Estimated by a model fitted to DFT

{"compound": "C15 NdMg2(110)/B2 TiTc(110) interface", "method": "ML-predicted r2SCAN+rVV10", "work of separation [J/m²]": 2.92}